Machine-learning estimates, not calculations

corundum (Al2O3), 1NN complex of substitutional F on the O site with one Fe atom in place of a host Al atom
functional: ML-estimated HSE06
remark: shallow levels aren't counted
transition level below conduction band (-2/-3): 0.42 eV

polar orthorhombic HfO2, nearest-neighbor pair of an extra, interstitial copper atom and an Ag_Hf substitution
functional: surrogate HSE06
remark: shallow levels aren't counted
+2/+1 thermodynamic level below the CBM: 5.38 eV

β-Si3N4, substitutional Zn on the Si site next to C occupying one N site
functional: ML-HSE06
remark: shallow levels aren't counted
CBM-referenced depth of ε(-1/-2): 2.93 eV